Crystal & Symmetry & Method & Direct absorption edge (α = 1 μm⁻¹) [eV] \\
\hline
CsTlTe & P2$_{1}$/m & ML-r2SCAN+rVV10 shifted to the HSE06 gap & 2.09 \\